Task: estimate the ML-HSE result for Br5Li4Tl [Immm].
Answer: estimated energy band gap 3.81 eV

Q: What does ML-r2SCAN+rVV10 give for the (100) Ca2GaTe5Y surface [Cmc21] (from the bulk band edges)?
A: The ionisation energy is 5.13 eV.

Q: What does ML-r2SCAN with HSE06 band edges give for V on Zn's site in Zn2SeS [P-4m2] (remark: further charges may be stable)?
A: The ε(+1/0) − Ev is 1.56 eV.

Task: estimate the ML-r²SCAN result for the (100) surface of Hf4ZnN2 [Cmcm].
Answer: E_ads of HCOO (r2SCAN) -3.88 eV

Q: What does ML-r2SCAN+rVV10 give for La2MnP2S9 [P31]?
A: The hole effective mass mp* is 5.7 mₑ.

Task: estimate the ML-r²SCAN result for Mg4Cd7Hg21Te32 [C2/m].
Answer: bulk modulus 37.0 GPa

Q: What does ML-r2SCAN with HSE06's shift give for amorphous Sb27Ge22Te51 (remark: a learned potential made the glass; this method failed a lab check)?
A: The estimated optical gap E_opt from Tauc extrapolation is 0.49 eV.

Task: estimate the ML-r2SCAN+rVV10 result for AuLuRb2Se6Zn2 [Cmcm].
Answer: me* 0.70 mₑ

Q: What does ML-r2SCAN with HSE06 band edges give for the interface between TiIr and AlSb(110) (remark: this method failed a lab check)?
A: The φBn is 0.86 eV.

Task: estimate the ML-r²SCAN result for a-Si0.2C0.4H0.4 (mass density 2.543 g cm⁻³) (remark: a learned potential made the glass).
Answer: DC dielectric constant 7.7

Task: estimate the ML-r²SCAN result for a-La2O3–Li2O–Y2O3 (61 mol% La2O3, 27 mol% Li2O, 12 mol% Y2O3) (remark: a learned potential made the glass).
Answer: DC dielectric constant 22.7

Q: What does ML-r²SCAN give for Al3O5Zn [P3] (remark: without LO-TO splitting)?
A: The highest-frequency Γ mode without LO–TO splitting is 830 cm-1.

Task: estimate the ML-r2SCAN+rVV10 with HSE06 band edges result for the TaS2/1L ZrS3 contact (remark: this method failed a lab check).
Answer: φBn 1.38 eV

Task: estimate the ML-DD-r2SCANH with spin-orbit coupling result for CdIn3LiP4 [I222].
Answer: estimated energy band gap 1.45 eV

Task: estimate the ML-HSE06+SOC result for the In0.375Ga0.625As0.3125P0.6875–Ga0.1875In0.8125P heterointerface, (001) orientation, at the in-plane lattice constant of InP (remark: this method failed a lab check).
Answer: VBO (In0.375Ga0.625As0.3125P0.6875 relative to In0.8125Ga0.1875P) 0.28 eV

Task: estimate the ML-r2SCAN+rVV10 result for O7SnTiW [P21].
Answer: formation energy -2.50 eV per atom

Task: estimate the ML-HSE06+SOC result for the Cd0.5Zn0.5Se–GaSb0.5625As0.4375 heterointerface, (001) orientation, at the in-plane lattice constant of Zn0.25Cd0.3125Mg0.4375S0.75Se0.25 (remark: this method failed a lab check).
Answer: VBO (Zn0.5Cd0.5Se relative to GaAs0.4375Sb0.5625) -1.42 eV

Q: What does an ML model of an optimally tuned hybrid with spin-orbit coupling give for Cs3GaO3 [Imm2]?
A: The estimated energy band gap is 5.05 eV.

Task: estimate the ML-r2SCAN+rVV10 with HSE06 band edges result for Ni(001) on Y2SiO5(001) (X2 oxyorthosilicate structure).
Answer: φBn 3.26 eV

Q: What does ML-r²SCAN give for the (010) B4Ru3Sc surface [Cmcm]?
A: The work function Φ is 4.06 eV.

Q: What does ML-r2SCAN+rVV10 give for astatine [Cmce]?
A: The formation energy is -0.01 eV per atom.

Q: What does ML-r²SCAN give for the interface between ErGa3 and Ge(110)?
A: The interfacial energy σ is 0.46 J m-2.

Task: estimate the ML-HSE result for S5Te3 [P-1].
Answer: estimated energy band gap 1.14 eV

Q: What does ML-r²SCAN give for P2SSc6Se3 [C2/m]?
A: The estimated energy band gap is 0.00 eV.

Task: estimate the ML model of a dielectric-dependent hybrid+SOC result for the β-Al0.5In0.25Ga1.25O3–β-Ga0.75Al1.25O3 heterointerface, (010) orientation, at the in-plane lattice constant of β-Al1.25In0.25Ga0.5O3 (remark: this method failed a lab check).
Answer: VBO (β-Al0.5In0.25Ga1.25O3 relative to β-Al1.25Ga0.75O3) 0.20 eV

Task: estimate the ML-HSE result for a nitrogen substitutional on tellurium in ordered GeTe0.875Se0.125 [R3m] (remark: further charges may be stable).
Answer: acceptor ionization energy (0/-1) 0.00 eV

Task: estimate the ML-r²SCAN result for the (01-12) surface of SrVS2 [R-3m].
Answer: ionisation energy 3.44 eV

Q: What does ML-r²SCAN give for Mo2B on In2AsP(001)?
A: The interfacial energy σ is 1.23 J m-2.

Q: What does ML-r²SCAN give for the (001) surface of Hf4Co [I4/m]?
A: The work function Φ is 3.76 eV.

Q: What does ML-r2SCAN+rVV10 give for a hexagonal BeO(0001)A/bcc V(100) junction (remark: this method failed a lab check)?
A: The work of separation is 2.82 J m-2.

Task: estimate the ML-r²SCAN result for the interface between ScNiSi and O-terminated diamond(110).
Answer: interfacial energy σ -2.61 J m-2

Task: estimate the ML-r2SCAN+U result for Cu3GeNi3O10Si [P-1].
Answer: bulk modulus 148 GPa